Estimated by a model fitted to DFT

Crystal & Space group & Case & Theory & Result \\
\hline
bulk hexagonal BN & - & complex of molybdenum on the boron site and the nitrogen vacancy & ML-predicted HSE06 & Fermi-level-dependent binding energy at the valence band's top 0.27 eV \\
diamond-cubic Ge & - & interstitial Ge atom next to an extra H atom between lattice sites & surrogate HSE06 & binding energy evaluated at mid-gap 1.85 eV \\
wurtzite ZnO & P63mc & complex of a Ba_Zn substitution and interstitial C & ML-estimated HSE06 & binding energy (positive if they attract) (between neutral defects) 0.19 eV \\
zinc-blende GaP & - & La substituting for Ga next to a F atom at an interstitial site & surrogate HSE06 & binding energy (positive if they attract) (La_Ga(0) + F_i(+1) → La_Ga–F_i(+1)) 0.46 eV \\
monoclinic ZrO2 & - & nearest-neighbor pair of interstitial oxygen and an aluminum atom occupying a zirconium site & estimated HSE06 & neutral complex dissociation energy 1.16 eV \\
silicon & - & complex of selenium substituting for silicon and interstitial chromium & ML-HSE06 & neutral-state association energy 0.98 eV \\
zinc-blende ZnSe & - & nearest-neighbour configuration of a single Ga atom replacing Zn and the Li-on-Zn substitution & ML-estimated HSE06 & charge-conserving binding energy for Ga_Zn(+1) + Li_Zn(-1) → Ga_Zn–Li_Zn(0) 0.44 eV \\
HfO2 & Pca21 & first-neighbour pair formed by the Y-on-Hf substitution and Si at a site normally held by O & surrogate HSE06 & reaction energy gain for Si_O(-1) + Y_Hf(-1) → Si_O–Y_Hf(-2) -0.08 eV \\
monoclinic Ga2O3 & - & Ti on the Ga site next to interstitial Ga & estimated HSE06 & binding energy in the neutral charge state 0.29 eV \\
bulk 2H-MoS2 & - & single Na interstitial directly beside substitutional C on the S site & surrogate HSE06 & equilibrium binding energy at mid-gap 0.76 eV \\
4H-SiC & - & first-neighbour pair formed by a single B atom replacing C and one Na atom in place of a host C atom & ML-HSE06 & binding energy for B_C(-1) + Na_C(0) → B_C–Na_C(-1) 0.79 eV \\
α-Al2O3 & R-3c & beryllium at an aluminum site next to the aluminum vacancy & ML-predicted HSE06 & binding energy associated with Be_Al(0) + v_Al(0) → Be_Al–v_Al(0) 1.04 eV \\
tetragonal GeO2 & - & Ta-on-Ge substitution and Si on the O sublattice on neighbouring sites & ML-estimated HSE06 & binding energy of the pair in charge state -1 0.45 eV \\
rutile SnO2 & - & substitutional Ta on the Sn site directly beside one Ta atom in place of a host Sn atom & surrogate HSE06 & binding energy (positive if they attract) (between neutral defects) -0.21 eV \\
wurtzite AlN & P63mc & nearest-neighbour configuration of substitutional W on the Al site and substitutional C on the N site & ML-estimated HSE06 & fixed-charge binding energy for C_N(-1) + W_Al(-1) → C_N–W_Al(-2) -0.11 eV \\
hexagonal GaN & - & first-neighbour pair formed by Y on the Ga sublattice and the Ge-on-Ga substitution & surrogate HSE06 & binding energy for all-neutral constituents 0.06 eV \\
zircon, ZrSiO4 & - & Ge occupying one Zr site paired with an interstitial Co atom at nearest-neighbour distance & ML-HSE06 & binding energy (positive if they attract) (Ge_Zr(-2) + Co_i(-1) → Ge_Zr–Co_i(-3)) 0.51 eV \\
Cu2O & Pn-3m & complex of Mg on the Cu site and Si at a Cu site & ML-predicted HSE06 & binding energy of the +2 complex -0.23 eV \\
cubic GaAs & - & complex of Be occupying one Ga site and F on the As sublattice at nearest-neighbour separation & surrogate HSE06 & charge-neutral pair binding energy 1.45 eV \\
bixbyite Sc2O3 & - & Fe_i-H_i pair & ML-HSE06 & binding energy (positive if they attract) (Fe_i(+1) + H_i(-1) → Fe_i–H_i(0)) 0.77 eV \\
zinc-blende InP & - & Zn_In substitutional defect as a nearest neighbour of the Cu_i defect & ML-HSE06 & binding energy evaluated at the valence band's top 0.52 eV \\
HfZrO4 & Pc & one Ga atom in place of a host Hf atom next to substitutional Se on the O site, an ordered alloy & surrogate HSE06 & binding energy of the +1 complex 1.65 eV \\
bixbyite In2O3 & Ia-3 & Al_In-C_i complex & ML-predicted HSE06 & neutral complex dissociation energy 0.72 eV \\
beta-Si3N4 & - & nearest-neighbor pair of an extra, interstitial H atom and P in place of one N atom & ML-predicted HSE06 & energy lowering upon pairing, P_N(0) + H_i(-1) → P_N–H_i(-1) 0.48 eV \\
diamond & - & P on the C sublattice next to one Na atom in an interstitial position & surrogate HSE06 & neutral-state association energy 1.39 eV \\
CuAu-I ordered InGaAs2 & - & substitutional iron on the indium sublattice paired with silicon on the gallium site, an ordered alloy & ML-HSE06 & binding energy (positive if they attract) (Fe_In(-1) + Si_Ga(+1) → Fe_In–Si_Ga(0)) 0.27 eV \\
wurtzite BeO & - & Si_Be-W_Be pair & estimated HSE06 & reaction energy gain for Si_Be(0) + W_Be(+1) → Si_Be–W_Be(+1) 1.3 eV \\
α-quartz SiO2 & - & complex of a single As atom replacing Si and a single Na interstitial at nearest-neighbour separation & surrogate HSE06 & equilibrium binding energy at mid-gap 0.65 eV \\
crystalline InGaZnO4, with Ga and Zn ordered in rows & - & complex of substitutional Zr on the In sublattice and an O interstitial & ML-estimated HSE06 & binding energy (positive if they attract) (between neutral defects) 0.67 eV \\
zinc-blende SiGe & - & nearest-neighbor pair of a Mg atom occupying a Si site and substitutional Ag on the Ge sublattice, an ordered alloy & ML-predicted HSE06 & binding energy (Fermi level at the conduction band's bottom) -0.18 eV \\
rock-salt MgO & - & Be_i-Li_i pair & surrogate HSE06 & fixed-charge binding energy (q = +1) 0.39 eV \\
hafnon, HfSiO4 & - & S in place of one O atom beside substitutional Lu on the Hf sublattice & estimated HSE06 & binding energy when E_F lies at the valence band's top 1.56 eV \\